Rough figures, taken from calculations and perturbed at random

{"compound": "wurtzite GaN", "system": "nearest-neighbor pair of a missing Ga atom and Sc on the Ga site", "method": "approximate HSE06", "remark": "Sc_Ga–v_Ga can rearrange into a lower defect", "defect-pair binding energy for Sc_Ga(0) + v_Ga(+1) → Sc_Ga–v_Ga(+1) [eV]": 0.23}
{"compound": "wurtzite AlN", "space_group": "P63mc", "system": "vacancy on the N site beside Ga replacing an Al atom", "method": "approximate HSE06", "binding energy in the neutral charge state [eV]": 0.32}